# Neural-network predictions for materials that may not exist (not simulated directly)

With ML-r2SCAN+rVV10, we obtain for KYMg4Se4S2 (P-3m1) a directionally averaged lattice thermal conductivity κl at 300 K for a monoisotopic composition (Peierls–Boltzmann equation, r2SCAN) of 8.2 W/m·K.
With ML-r2SCAN+U, we obtain for a (0001) slab of copper osmium tantalum oxide (Cu2OsTaO6) (R-3) an ionisation energy of 4.94 eV.
With ML-r2SCAN, we obtain for PbSiC2 (P-4m2) a shear modulus of 102 GPa.
Calculations on Mg12Ag5In intermetallic (Immm) with ML-r2SCAN yield a predicted energy gap of 0.00 eV.